Machine-learning estimates, not calculations

Crystal; System; Functional; Remark; +1/0 level, VBM-referenced [eV]
monoclinic HfO2; nearest-neighbor pair of Ti substituting for Hf and a B atom occupying a Hf site; ML-predicted HSE06; shallow levels aren't counted; 0.74